Calculated results with some random noise added

Task: estimate the approximate HSE06 result for N substituting for O and the La-on-Hf substitution side by side in monoclinic HfO2 (remark: La_Hf–N_O(+5) may not be converged; La_Hf–N_O(+4) may not be converged; the host may rearrange around La_Hf–N_O(+4)).
Answer: transition level for +5/+4 relative to the VBM 0.54 eV